ML-r2SCAN+U predicts that LiO4SiV (Pnma) has an effective mass of a hole (m*h) of 6.9 m_0.

ML-r²SCAN gives CaCl2Cu2O4Sr2 (I4/mmm) an effective mass of a hole (m*h) of 0.51 m_0.